Machine-learning estimates for real and hypothetical materials

ML-r²SCAN+rVV10 gives non-crystalline 71HfO₂–16.1Al₂O₃–12.9Ga₂O₃ (mol%) (remark: a learned potential made the glass) a mass per unit volume of 7.44 g/cm^3.